A fitted model's guesses.

[ML-r2SCAN and HSE06] LuO(OH) (P21/m): electronic permittivity = 3.39
[ML-HSE06] SrS₆F₂ (P1̄): electronic permittivity = 3.89
[ML-HSE06] Sc₆Y₄Te₁₅ (P1): electronic permittivity = 9.4
[ML-r2SCAN] SnSrTeO₆ (P312): electronic permittivity = 3.22
[ML-r2SCAN] VHfSr₃CN₃ (F4̄3m): electronic permittivity by r2SCAN = 9.4
[ML-HSE06] BaSrHfZrF12 (Cmcm): electronic permittivity = 2.30
[ML-HSE06] W2TiO8 (P4/nmm): electronic permittivity = 4.88
[ML-HSE06] BiMoAlO₆ (P4₂nm): electronic permittivity = 5.79